These calculated values have been blurred a little, so none is exact.

Within approximate HSE06, the Ec − ε(+1/0) for a complex of Mg at the B position and Si at the B position in cubic BN (F-43m) comes to about 5.18 eV.
The approximate HSE06 data give the E_bind for neutral pair from neutral constituents (positive means attraction) for a complex of Zn at the Ga position and an As-site vacancy in CuAu-I ordered In0.5Ga0.5As (P-4m2, an ordered alloy) as about 0.67 eV.
Our approximate r²SCAN estimate of the W_sep (unrelaxed) for the amorphous Al2O3/largely disordered Mg interface, interfacial oxygen 7 nm⁻² (remark: a learned potential made the glass) is about 3.2 J m-2.
Using approximate r²SCAN, we find that the migration energy barrier Em parallel to the (0 0 1) plane for Y-vacancy-assisted migration of Y-site La in rhombohedral YOF (3- charge state) is 3.59 eV.
Approximate r2SCAN+rVV10 with HSE06 band edges | a Mo0.25W0.75Te2/WSSe van der Waals heterostructure (remark: this method failed a lab check: barrier for holes) | valence band discontinuity ΔEv (positive if higher in WSSe) | -0.75 eV
The value we adopt for the approximate r²SCAN bulk-to-interface segregation energy ΔE_seg (Al0.25Ga0.75N bulk reference) of Mn in place of Al or Ga at the interface of Al0.25Ga0.75N on GaN(0001) (2.85×10¹⁴ per cm²) is about -0.1 eV.
Approximate r²SCAN puts the metastable ε(+2/+1) − Ev for a complex of Ti at the Al position and interstitial H in wurtzite AlN at about 2.50 eV.
Entry for a complex of C at the O position and interstitial F in low quartz (SiO2) (remark: C_O–F_i(+3) can rearrange into a lower defect; C_O–F_i(+3) may not be converged; C_O–F_i can rearrange into a lower defect; the host may rearrange around C_O–F_i(+3)): approximate HSE06 ε(+3/+1) − Ev = about 1.1 eV.
Turning to In on Ga's site next to Mn on Ga's site in wurtzite GaN (P63mc), the approximate HSE06 E_bind for neutral pair from neutral constituents (positive means attraction) amounts to about -0.10 eV.
At the approximate r2SCAN with HSE06 band edges level, the n-type Schottky barrier height for Nb5Si3/Si(111), with P segregation (remark: this method failed its lab check) is 0.4 eV.
